# Estimates from a network trained on simulations

a-Si23.8Al11.5Y1.9O52.7N10 was studied in ML-r2SCAN (remark: a learned potential made the glass), where its formation energy equals -2.7 eV/atom.

Within ML-r2SCAN+D3, amorphous gallium-silicon-sulfur (10 at.% Ga, 11 at.% Si and 79 at.% S) (remark: a learned potential made the glass) is found to have a formation energy of -0.3 eV/atom.

amorphous silicon-tellurium-selenium-sulfur (9 at.% Si, 78 at.% Te, 8 at.% Se and 5 at.% S) was studied in ML-r2SCAN+D3 (remark: a learned potential made the glass), where its formation energy equals 0.0 eV/atom.

amorphous Sb65Sr32Al3 oxynitride with 31% N was studied in ML-r2SCAN (remark: a learned potential made the glass), where its formation energy equals -1.7 eV/atom.

Within ML-r2SCAN, a-Si24Al8.5Y3.9Sc2.3O44.2N17.2 (remark: a learned potential made the glass) is found to have a formation energy of -2.5 eV/atom.

amorphous silicon-antimony-sulfur (21 at.% Si, 20 at.% Sb and 59 at.% S) was studied in ML-r2SCAN+D3 (remark: a learned potential made the glass), where its formation energy equals -0.4 eV/atom.

amorphous Al44Si36Ta20 oxynitride with 6% N was studied in ML-r2SCAN (remark: a learned potential made the glass), where its formation energy equals -2.9 eV/atom.

Within ML-r2SCAN, a-Si20.6Ta9Sc2.6O67.7 (remark: a learned potential made the glass) is found to have a formation energy of -3.0 eV/atom.

Within ML-r2SCAN, a-Ti26.1Si5.3Ta1.7O66.9 (remark: a learned potential made the glass) is found to have a formation energy of -2.8 eV/atom.

a-Si22.1La13.5O64.4 was studied in ML-r2SCAN (remark: a learned potential made the glass), where its formation energy equals -3.2 eV/atom.

amorphous Si87La13 oxynitride with 18% N was studied in ML-r2SCAN (remark: a learned potential made the glass), where its formation energy equals -2.6 eV/atom.

Within ML-r2SCAN+D3, amorphous gallium-germanium-tellurium-selenium (30 at.% Ga, 7 at.% Ge, 25 at.% Te and 38 at.% Se) (remark: a learned potential made the glass) is found to have a formation energy of -0.4 eV/atom.

a-Si23.8Sc8.2Al2.1Sr1.4O64.5 was studied in ML-r2SCAN (remark: a learned potential made the glass), where its formation energy equals -3.1 eV/atom.

Within ML-r2SCAN, a-Si28.5La5.8O65.7 (remark: a learned potential made the glass) is found to have a formation energy of -3.0 eV/atom.

Within ML-r2SCAN+D3, amorphous germanium-arsenic-selenium (8 at.% Ge, 60 at.% As and 32 at.% Se) (remark: a learned potential made the glass) is found to have a formation energy of 0.0 eV/atom.

Within ML-r2SCAN+D3, amorphous germanium-silicon-arsenic-tellurium-selenium (7 at.% Ge, 22 at.% Si, 15 at.% As, 24 at.% Te and 32 at.% Se) (remark: a learned potential made the glass) is found to have a formation energy of -0.1 eV/atom.

Within ML-r2SCAN+D3, amorphous scandium-tellurium-selenium-sulfur (14 at.% Sc, 41 at.% Te, 15 at.% Se and 30 at.% S) (remark: a learned potential made the glass) is found to have a formation energy of -0.3 eV/atom.

a-Si28.9Y5.9O61.9N3.3 was studied in ML-r2SCAN (remark: a learned potential made the glass), where its formation energy equals -2.9 eV/atom.

amorphous arsenic-tellurium-sulfur (35 at.% As, 9 at.% Te and 56 at.% S) was studied in ML-r2SCAN+D3 (remark: a learned potential made the glass), where its formation energy equals 0.0 eV/atom.

amorphous germanium-antimony-tellurium (14 at.% Ge, 47 at.% Sb and 39 at.% Te) was studied in ML-r2SCAN+D3 (remark: a learned potential made the glass), where its formation energy equals 0.0 eV/atom.

Within ML-r2SCAN, a-Te28.8Sc5.5O65.8 (remark: a learned potential made the glass) is found to have a formation energy of -1.7 eV/atom.

a-Y14.9Si14.1Sc5.6Al2.6O62.8 was studied in ML-r2SCAN (remark: a learned potential made the glass), where its formation energy equals -3.4 eV/atom.

amorphous germanium-sulfur (18 at.% Ge and 82 at.% S) was studied in ML-r2SCAN+D3 (remark: a learned potential made the glass), where its formation energy equals -0.1 eV/atom.

amorphous Al56Mg25Si19 oxide was studied in ML-r2SCAN (remark: a learned potential made the glass), where its formation energy equals -3.0 eV/atom.